Values estimated by a neural network for possibly hypothetical materials (not simulated directly)

We ran ML-r2SCAN+rVV10 on CSe in R3̄m (remark: without LO-TO splitting) and found that its ω_max(Γ) is 1475 1/cm.
When Zn0.125Cd0.125Mg0.75S0.75Se0.25/In0.75Al0.25P on Ge(110) is calculated with ML-HSE06 + spin-orbit coupling (remark: this method failed a lab check), the valence band lineup (Zn₀.₁₂₅Cd₀.₁₂₅Mg₀.₇₅S₀.₇₅Se₀.₂₅ measured from In₀.₇₅Al₀.₂₅P) is -1.5 eV.
When an In (101)/Ca-ended CaSnO₃ (010) stack is calculated with ML-r2SCAN+rVV10 with HSE06 band edges, the ΦBn is 0.4 eV.
We ran ML-r²SCAN on a neutral Mn vacancy in Mn3Co3Si2 in R3m (Mn-rich) and found that its ΔEf is 0.5 eV.